Neither calculated nor measured, every value below is a machine-learned model's estimate of what the named method would find. Some random noise has been added.

For one Li atom in an interstitial position at the interface of Ge(001) with an overlayer of ZrSi2 (remark: an idealized interface), we find the ML-estimated r2SCAN solute segregation energy (energy with the dopant at its preferred interface site less that with it in the semiconductor) to be -0.9 eV.
For PtSi (MnP type) on Ge(111) with the C_i defect at the interface (remark: an idealized interface), the bulk-to-interface transfer energy (dopant energy at the best interface site minus that in the semiconductor) at the ML-estimated r2SCAN level of theory is -1.67 eV.
In the ML-estimated r2SCAN description of an interstitial Au atom at the interface that Si(111) forms with Hf5Si3 (remark: an idealized interface), the segregation energy (minimum dopant energy over interface sites minus its energy within the semiconductor) is -1.5 eV.
Next is Al substituting for Si at an interface site in the amorphous Ho2Si2O7/Si(001) stack (remark: an idealized interface; a learned potential made the glass), where ML-estimated r2SCAN puts the segregation energy (energy change on moving the dopant from inside the semiconductor to its most stable interface site) at about -0.9 eV.
Checked the ML-estimated r2SCAN segregation energy (final minus initial energy as the dopant leaves the semiconductor interior for the best interface site) for one Ti atom in an interstitial position at the interface between Rh and Si(001) (remark: an idealized interface) and got -3.0 eV.
With the ML-estimated r2SCAN functional, the segregation energy (dopant energy at the best interface site minus that inside the semiconductor) for the HfC (rock salt)/SiGe(001) heterointerface hosting a single vanadium interstitial (remark: an idealized interface) works out to -2.5 eV.
The ML-estimated r2SCAN result for the segregation energy (energy change on moving the dopant from inside the semiconductor to its most stable interface site) of interstitial F at the boundary between Si(110) and a film of BaGe6 (relaxed from COD 4341768) (remark: an idealized interface) is -2.49 eV.
For the amorphous Sc0.9Si0.1O1.55/Ge(001) heterointerface hosting Al substituting for Ge (remark: an idealized interface; a learned potential made the glass), the interface segregation energy at the ML-estimated r2SCAN level of theory is about -2.4 eV.
